According to ML-r2SCAN+rVV10 with HSE06 band edges, a germanium antisite on the antimony site (Ge$_{\mathrm{Sb}}$) in Sr$_2$AlGeSb in P2$_1$/m (remark: further charges may be stable) has a transition level above valence band (0/-1) of 0.18 eV.

At the ML-r2SCAN with HSE06 band edges level, interstitial O in AlOF in R-3m (remark: further charges may be stable) shows a transition level above valence band (0/-1) of 3.65 eV.

At the ML-r2SCAN with HSE06 band edges level, antimony on the tellurium site (Sb$_{\mathrm{Te}}$) in SnTe$_3$O$_8$ in Ia$\bar{3}$ (remark: further charges may be stable) shows a transition level above valence band (0/-1) of 1.65 eV.

According to ML-r2SCAN with HSE06 band edges, Li vacancy in La3LiSiS7 in P63 (remark: further charges may be stable) has a transition level above valence band (0/-1) of 0.58 eV.